Estimates for ideal, clean interfaces

rutile-type RuO2 (101)/β-Ta2N (11-2-1) stack
functional: surrogate r2SCAN+rVV10
interfacial work of separation: 4.5 J/m2

CrB-type TaB (010)/monoclinic Cu2SiS3 (010) stack
functional: surrogate r2SCAN+rVV10
remark: this method failed a lab check: work of separation
interfacial work of separation: 3.19 J/m2

rhombohedral HgIn (01-12)/B1 NaH (100) stack
functional: surrogate r2SCAN+rVV10
remark: this method failed a lab check: work of separation
interfacial work of separation: 0.46 J/m2

cubic Cu3Au (111)/α-Ti3SiC2 (0001) stack
functional: surrogate r2SCAN+rVV10
interfacial work of separation: 4.07 J/m2

tetragonal Cu2HgGeS4 (001)/tetragonal GeO2 (100) stack
functional: surrogate r2SCAN+rVV10
interfacial work of separation: 0.33 J/m2

trigonal Ta2C (0001)/cubic LuPd (111) stack
functional: surrogate r2SCAN+rVV10
interfacial work of separation: 3.46 J/m2

P-3m1 Ag2F(10-10) on I4/mmm ZrAl3(001)
functional: surrogate r2SCAN+rVV10
interfacial work of separation: 2.99 J/m2

Pnma LaGaO3(001) on Pnma NdRhO3(100)
functional: surrogate r2SCAN+rVV10
interfacial work of separation: 3.06 J/m2

tetragonal Ir3Si (110)/orthorhombic Ca2Ge (001) stack
functional: surrogate r2SCAN+rVV10
remark: this method failed a lab check: work of separation
interfacial work of separation: 3.03 J/m2

rhombohedral HgIn (01-12)/orthorhombic V6Si5 (010) stack
functional: surrogate r2SCAN+rVV10
interfacial work of separation: 2.03 J/m2

tetragonal Zr5Te4 (100)/cubic FeSi (110) stack
functional: surrogate r2SCAN+rVV10
remark: this method failed a lab check: work of separation
interfacial work of separation: 1.88 J/m2

orthorhombic Pt2Ge3 (100)/tetragonal La2O2Te (101) stack
functional: surrogate r2SCAN+rVV10
remark: this method failed a lab check: work of separation
interfacial work of separation: 1.15 J/m2